Estimates from a network trained on simulations for real and hypothetical materials

Calculations on P63/mmc La(0001) deposited on P63/mmc GaS(0001) with ML-r2SCAN+rVV10 (remark: this method failed a lab check) yield a work of separation of 1.65 J/m².

Calculations on Cmcm TiSi2(001) deposited on F-43m AlSb(110) with ML-r2SCAN+rVV10 (remark: this method failed a lab check) yield a work of separation of 1.13 J/m².

Calculations on Pm-3m TmTl(110) deposited on Pnma TiSi(210) with ML-r2SCAN+rVV10 (remark: this method failed a lab check) yield a work of separation of 2.12 J/m².

With ML-r2SCAN+rVV10, we obtain for Pm-3m TlBr(110) deposited on P-3m1 BaMg2P2(0001) (remark: this method failed a lab check) a work of separation of 0.61 J/m².